Estimates, from a fitted model

pretty sure the ML-estimated shear modulus of NaBeBr3 is 7.2 GPa

pretty sure the ML-estimated shear modulus of Fe2.675V0.25Ni0.081Mg0.069Al1.9Si3O12 is 98 GPa